ML estimates for real and hypothetical materials.

crystal  space group  functional  work function [eV]
Y6CdTl5(010)  Cmmm  ML-DFT-r2SCAN  3.59
Sc3Ti2FeAgPt3(010)  Cm  ML-DFT-r2SCAN  3.86